Properties predicted by machine learning for possibly hypothetical materials (not calculations):

ML-r2SCAN+rVV10 run on 1L-WSi2N4 supported on IrO2(110) finished: unrelaxed work of separation = 0.55 J/m²
ML-r2SCAN+rVV10 run on Hf2O3S in P4/nmm finished: formation energy = -3.37 eV/atom
an ML model of a learned potential run on As-Se-Te-Ge glass (32 at.% Se, 20 at.% Te and 16 at.% Ge, balance As) finished: density = 4.58 g/cm³
ML-r2SCAN+D3 run on Te-As-Se-Ge glass (24 at.% As, 8 at.% Se and 6 at.% Ge, balance Te) (remark: a learned potential made the glass) finished: formation energy = 0.09 eV/atom
ML-DFT-r2SCAN run on BaCuCrF7 in C2 finished: estimated band gap = 1.19 eV
ML-r2SCAN+rVV10 with HSE06 band edges run on rhombohedral InF3(10-14)/hexagonal AgCoO2(0001) finished: valence offset (film less substrate) = -3.99 eV
ML-RPBE run on NbAl2 in Cmmm, (110) surface finished: adsorption energy of N by RPBE = -1.05 eV
an ML model of a dielectric-dependent hybrid + spin-orbit coupling run on LaGa0.75Sc0.25O3/BiGaTe3, (001) orientation, at the in-plane lattice constant of K0.5Ag0.5TaO3 (remark: this method failed a lab check) finished: hole barrier from the first layer into the second = -0.89 eV
ML-HSE06 + spin-orbit coupling run on In0.125Al0.1875Ga0.6875As/GaAs on InP(001) (remark: this method failed a lab check) finished: hole barrier from the first layer into the second = -0.14 eV
ML-r2SCAN+rVV10 with HSE06 band edges run on AgInTeSe in Cc, interstitial H, under the most favorable growth conditions for the defect (remark: further charges may be stable) finished: formation energy with Fermi level in mid gap = 1.44 eV
an ML model of the study of adsorption in HSE06+D4 (starting from r2SCAN's structures) run on Zn3BeTe4 in P-43m, (100) surface finished: adsorption energy of S by HSE06+D4 = 0.34 eV
ML-DFT-r2SCAN run on SrNd2Ga2O7 in P42/mnm, (111) surface finished: surface energy = 1.34 J/m2